Values estimated by a neural network for materials that may not exist:

crystal; space group; case; method; remark; formation energy with the Fermi level at midgap [eV]
RbBS3; P21/c; F dopant on a S site, at the chemical potential limit most favorable to the defect; ML-r2SCAN with HSE06 band edges; further charges may be stable; 1.15
CaAl2Te4; P4/nbm; H at an interstitial site, at the chemical potential limit most favorable to the defect; ML-r2SCAN+rVV10 with HSE06 band edges; further charges may be stable; 1.76